| formula | symmetry | system | functional | CBM depth below vacuum [eV] |
|---|---|---|---|---|
| Mn₃VFeF₁₂ (manganese vanadium iron fluoride) | Fmm2 | (100) face, from the bulk band edges | ML-r2SCAN | 5.58 |